Surrogate-model predictions

{"formula": "tetragonal zirconia", "sg": "P4₂/nmc", "case": "Agᵢ migration, neutral", "xc": "estimated r²SCAN", "migration barrier [eV]": 1.38}
{"formula": "silicon", "case": "(Clᵢ–Coᵢ) defect complex", "xc": "surrogate HSE06", "remark": "shallow levels aren't counted", "(+1/0) defect level above the top of the valence band [eV]": 0.67}